compound, symmetry, functional, bulk modulus of elasticity [GPa]
TiCo13, Fm-3c, ML-r2SCAN meta-GGA, 200
Ta2MnCo, P4/mmm, ML-r2SCAN meta-GGA, 234
MgTa6O15, Pmc21, ML-r2SCAN meta-GGA, 194
Mg2Ir5B2Si, P4/mbm, ML-r2SCAN meta-GGA, 253
UPt2Ga, Pnma, ML-r2SCAN meta-GGA, 139
NpSc3Se4, P6_3/mmc, ML-r2SCAN+rVV10, 85
Ag6F5, C2/m, ML-r2SCAN meta-GGA, 73
Al16Zn10Ga24Ag5, P-3m1, ML-r2SCAN meta-GGA, 73
Cu32NiPd16Au7, Pnma, ML-r2SCAN meta-GGA, 169
Y3In4AgPd24, Cm, ML-r2SCAN meta-GGA, 149
Hf4Ti2Te3Au2S, Cmmm, ML-r2SCAN meta-GGA, 90
Cu4Al3As, Pm, ML-r2SCAN meta-GGA, 110
Sr2GaSnN, P2_1/m, ML-r2SCAN+rVV10, 47
GdAg2, Imma, ML-r2SCAN meta-GGA, 73
YScS3, Cmcm, ML-r2SCAN meta-GGA, 86
Sr2ScSbO6, R-3, ML-r2SCAN meta-GGA, 155
UO2(TeO3), Pnma, ML-r2SCAN+rVV10, 34
Al3Os10Pd3Pt5, F-43m, ML-r2SCAN meta-GGA, 292
Li2ZnCl4, P4/nbm, ML-r2SCAN+U, 25
Fe8Rh, Fm-3m, ML-r2SCAN meta-GGA, 187
ZnAl2O3Se, I4/m, ML-r2SCAN+rVV10, 124
PdZrBi2, I-42d, ML-r2SCAN+rVV10, 83
Sm3S4, I-43d, ML-r2SCAN meta-GGA, 86
Ba3Ga2WO9, P6_3mc, ML-r2SCAN+U, 127
MoCr3B4, Imm2, ML-r2SCAN meta-GGA, 267
Hf2V4Au3S3O6, P4mm, ML-r2SCAN meta-GGA, 117
Ba8Sr2Zn, Immm, ML-r2SCAN meta-GGA, 9
Rb6ZnGaSn8, Pmmn, ML-r2SCAN meta-GGA, 14
Zr2TiAs3, Cmcm, ML-r2SCAN+rVV10, 124
Ti4Pt2C3, R-3m, ML-r2SCAN meta-GGA, 228
Ca10CoSi7, Fm-3m, ML-r2SCAN meta-GGA, 48
PdSrMn2O6, P6_3/mmc, ML-r2SCAN+U, 126